Machine-learning estimates, not calculations

{"formula": "P6₃/mmc PdTe(101̄0)/Fm3̄m Ni(100) junction", "xc": "estimated r2SCAN+rVV10", "ideal work of separation (W_sep) [J m⁻²]": 2.5}